{"compound": "NbZnCuGe3O10", "space_group": "P21", "method": "ML-r2SCAN", "CBM effective mass [m0]": 1.21}
{"compound": "DyCrGeO5", "space_group": "Pbam", "method": "ML-HSE06", "remark": "4f levels left out", "estimated band gap [eV]": 4.63}
{"compound": "Si1−xSnx (x = 0.125)/Si1−xGex (x = 0.65625) interface, coherently strained to (110)-oriented AlAs0.375P0.625", "method": "ML-HSE06 with spin–orbit coupling", "remark": "this method failed a lab check", "conduction band discontinuity ΔEc (positive if higher in the second layer) [eV]": 0.33}
{"compound": "cubic YN(100)/cubic C(110) heterojunction", "method": "ML-r2SCAN+rVV10 with HSE06 band edges", "valence band discontinuity ΔEv (positive if higher in the film) [eV]": 1.31}